Formula	Symmetry	Method	Remark	Top optical phonon [cm⁻¹]
Be$_{3}$Cd$_{9}$Mg$_{2}$Mn$_{2}$Se$_{16}$	P2$_{1}$	ML-r²SCANh	without LO-TO splitting	453
C9H11N3O2	Cc	ML-r²SCAN+rVV10	without LO-TO splitting	3279
Br$_{2}$Cr$_{3}$F$_{6}$K$_{2}$	P2$_{1}$/c	ML-r²SCAN+U	without LO-TO splitting	524
NiCdO2	R-3m	ML-r2SCAN	without LO-TO splitting	487
Mg3V2Cr6P6O24F12	P1	ML-r²SCAN+U	without LO-TO splitting	1146
Mn2ZnGeS4	Pc	ML-r2SCAN	without LO-TO splitting	329
BeCoAlO4	Pnma	ML-r²SCAN+U	without LO-TO splitting	925
AuGeLa	P6$_{3}$mc	ML-r2SCAN	without LO-TO splitting	185